Crystal; Space group; Case; Method; Remark; Result
C12H9CoO4; C2/c; O antisite on the H site; ML-DD-RSH-CAM; further charges may be stable; transition level above valence band (+1/0) 2.44 eV
melt-quenched amorphous BaO–TeO2–B2O3 (56.7 mol% BaO, 32.2 mol% TeO2, 11.1 mol% B2O3); -; -; ML-r²SCAN; a learned potential made the glass; static dielectric constant 12.4
amorphous Zn39Ge38W23 oxide; -; -; ML-r2SCAN with HSE06's shift; "a learned potential made the glass; this method failed a lab check"; estimated Tauc gap 4.26 eV
FeRhWO6; Pna21; (3 1 0) facet; ML-BEEF-vdW, on RPBE's structures; -; adsorption energy of CO by BEEF-vdW -1.83 eV
MoRh3 on 3C-SiC(110); -; -; ML-r²SCAN; -; interface energy 1.67 J/m²
Rb2Bi2(SO3)3F2; Cm; migration of the F interstitial, ion charge: -1, path: the easiest; ML-HSE06 on a learned potential's paths; -; migration barrier 0.26 eV
MgPa2O6; P-1; Pa monovacancy; ML-HSE06; further charges may be stable; transition level above valence band (+1/0) 1.11 eV
PdSb2 (100)/Mg4Sb2O (001) (I4/mmm); -; -; ML-r2SCAN+rVV10; this method failed a lab check; work of separation 0.71 J/m²
Ni8Si2Sn; C2/m; (100) surface; ML-r²SCAN; -; work function 4.61 eV
GaNb3N6; Cm; -; ML-r²SCAN; without LO-TO splitting; top optical phonon 861 cm⁻¹
Cu (111)/GaPO4 (01−12) stack; -; -; ML-r2SCAN+rVV10 with HSE06 band edges; -; electron barrier 2.51 eV
Pnma BaSi2O5(100) on P-3m1 CaCd2As2(0001); -; -; ML-r2SCAN+rVV10 with HSE06 band edges; -; valence offset (film less substrate) -3.84 eV